1. InCoO3 [P-1]: ML-r2SCAN+U elastic modulus (E) 204 GPa
2. W$_{4}$Mo$_{4}$Se$_{7}$SO$_{8}$ [R$\bar{3}$]: ML-r2SCAN+rVV10 estimated E$_{g}$^dir (with SOC) 1.09 eV
3. Hf (0001) on B-terminated aluminium diboride-structured HfB$_{2}$ (0001): ML-r2SCAN+rVV10 interfacial separation 1.72 Å
4. C$_{4}$H$_{6}$O$_{10}$ [I4$_{1}$/a]: ML-r2SCAN+rVV10 volume 9.34 Å³ per atom
5. Ir$_{2}$Mg$_{3}$Gd$_{2}$LiO$_{13}$ [P4mm]: ML-r2SCAN mean sound velocity v$_{m}$ 3.51 km/s
6. ordered ZnI$_{1.5}$Cl$_{1.5}$ [C2], T = 300 K: ML-r2SCAN phononic part of the thermal conductivity 0.56 W/m-K
7. Nb2Mo2MnBeAlSb [P4/mbm]: ML-r2SCAN maximum on-site magnetic moment 3.16 Bohr magnetons
8. Sc2H2SeS [P-3m1]: ML-r2SCAN shifted to the HSE06 gap estimated excess of the optical onset over the energy gap 0.508 eV
9. BeB2H6 [Ibam]: ML-r2SCAN+rVV10 estimated E$_{g}$^dir (with SOC) 5.76 eV
10. CrFeGeO6 [P42nm]: ML-r2SCAN+U c-axis hole effective mass 4.0 m_0
11. SnMg$_{2}$Pd$_{8}$ [C2/m]: ML-r2SCAN product of resistivity and electron mean free path along the most favourable axis 13.1 ×10⁻¹⁶ Ω m²
12. C$_{18}$H$_{28}$Cl$_{4}$N$_{4}$O$_{10}$Se$_{2}$Zn [P$\bar{1}$], (111) surface plane, from the bulk band edges: ML-r2SCAN+rVV10 EA 3.09 eV